At the ML-HSE level, H20C13O7 (P1) (remark: without LO-TO splitting) shows a highest phonon wavenumber at q = 0 (without LO–TO splitting) of 3332 1/cm. At the ML-r²SCAN level, BaC2O4 (Pmna) shows an ε_inf of 2.57. According to ML-r2SCAN+rVV10, NaAlBr4(001) surface (P2_1/c) (from the bulk band edges) has a valence band maximum below the vacuum level of 7.63 eV. At the ML-r²SCAN level, MgNiPt4Ga2 (P4/mmm) shows a K0 of 197 GPa. At the ML-r²SCAN level, the (11-20) surface of Y3C2 (R-3c) shows a surface energy per unit area of 1.19 J/m². At the ML-r2SCAN+rVV10 level, Sn4AsP3 (P-3) (temperature: 300) shows a direction-averaged phonon thermal conductivity of the isotopically pure crystal at 300 K from the Boltzmann transport equation with r2SCAN of 7.6 W/mK. At the ML-r2SCAN+rVV10 level, La (111) on top of ReO3 (110) (rhenium trioxide structure) (remark: this method failed a lab check) shows a work of separation of 4.30 J/m². At the ML-r²SCAN level, largely disordered IrHf on top of a-Al2O3 (remark: a learned potential made the glass; this method failed a lab check) shows an effective metal work function of 3.82 eV. At the ML-r2SCAN+rVV10 level, a-Ta29Fe4Ge17Se50 (at.%) (remark: a learned potential made the glass) shows a mass density of 7.81 g cm⁻³. According to ML-r2SCAN+rVV10, amorphous Al38B26Y23La13 oxide (remark: a learned potential made the glass) has a mass density of 4.03 g cm⁻³. At the ML-r2SCAN+U level, In2MoO5 (P1) (remark: without LO-TO splitting) shows a highest phonon wavenumber at q = 0 (without LO–TO splitting) of 754 1/cm. According to ML-r2SCAN with HSE06 band edges, a H interstitial defect (H_i) in Ba3Ti2O7 (Fmm2) (in the growth environment that most promotes this defect) (remark: further charges may be stable) has a defect formation enthalpy with the Fermi energy at midgap of 0.33 eV.